Approximate values from a learned model for known or invented materials:

At the ML-r2SCAN with HSE06 band edges level, Mg3La on 4H-SiC(0001) (remark: this method failed a lab check) shows a Schottky barrier height for electrons of 1.09 eV.

According to ML-r2SCAN+rVV10 with HSE06 band edges, the 1L MoSSe (S side down)/Ni(111) interface (remark: this method failed a lab check) has a Schottky barrier height for electrons of 0.66 eV.